Approximate values from a learned model

We ran ML-r2SCAN meta-GGA on BaCaCu₄As₂ (P6̄m2, #187) and found that its Poisson ratio is 0.311.
When Zr₃Ru₈Pd (R3m, #160) is calculated with ML-r2SCAN meta-GGA, the Poisson ratio is 0.361.
When Mn₆AlBiSb₂ (Pmmn, #59) is calculated with ML-r2SCAN meta-GGA, the Poisson ratio is 0.229.
When Zr3SiC (Pmn21) is calculated with ML-r2SCAN meta-GGA, the Poisson ratio is 0.243.
When C₃₀H₂₈N₄ (P1̄, #2) is calculated with ML-r2SCAN meta-GGA, the Poisson ratio is 0.308.
When FeTa₂PtO (P4/mmm, #123) is calculated with ML-r2SCAN meta-GGA, the Poisson ratio is 0.335.
We ran ML-r2SCAN meta-GGA on Hf₂Mo (C2/m, #12) and found that its Poisson ratio is 0.304.
When Ba₂ZnGeS₅ (Cmc2₁, #36) is calculated with ML-r²SCAN+rVV10, the Poisson ratio is 0.296.
We ran ML-r2SCAN meta-GGA on ScTa₂TiC₄ (P2/m, #10) and found that its Poisson ratio is 0.190.
When Sr₄La₄Y₂Se₇O₇ (Cmcm, #63) is calculated with ML-r2SCAN meta-GGA, the Poisson ratio is 0.302.
When NbRu₄Ge₂ (R3̄m, #166) is calculated with ML-r2SCAN meta-GGA, the Poisson ratio is 0.323.
We ran ML-r²SCAN+U on Cd₃Rh₅S₂O₂₀ (P3₁21, #152) and found that its Poisson ratio is 0.336.
We ran ML-r2SCAN meta-GGA on LaCoRhPd (Pmmm, #47) and found that its Poisson ratio is 0.343.
When Hg₂MgWO₆ (C2/m, #12) is calculated with ML-r2SCAN meta-GGA, the Poisson ratio is 0.322.
When NaGaTe₂ (Fdd2, #43) is calculated with ML-r²SCAN+rVV10, the Poisson ratio is 0.336.
We ran ML-r2SCAN meta-GGA on Sc2Mg2Cu2AuZn (P-4m2) and found that its Poisson ratio is 0.298.